Surrogate-model predictions

crystal & symmetry & case & theory & binding energy (positive if they attract) (between neutral defects) [eV] \\
\hline
monoclinic HfO2 & P21/c & Cu on Hf's site next to Sn on Hf's site & estimated DFT-HSE06 & 0.22 \\